Estimated by a model fitted to DFT

formula & system & theory & remark & +2/0 charge-state transition energy above the VBM [eV] \\
\hline
polar orthorhombic HfO2 & first-neighbour pair formed by an empty O lattice site and the Si_O substitutional defect & ML-estimated HSE06 & shallow levels aren't counted & 2.98 \\